Task: estimate the ML-r2SCAN result for Ni2TiGe2O8 (space group P4bm).
Answer: static dielectric constant κ 12.9

Q: What does ML-r²SCAN+U and HSE06 give for TlNi2SbO6 (space group R3)?
A: The static dielectric constant κ is 12.1.

Task: estimate the ML-r²SCANh result for HfRuPbO6 (space group P1).
Answer: static dielectric constant κ 33.7

Task: estimate the ML-r²SCAN and r²SCAN+rVV10 result for LiTl2TaS4 (space group C2).
Answer: static dielectric constant κ 18.1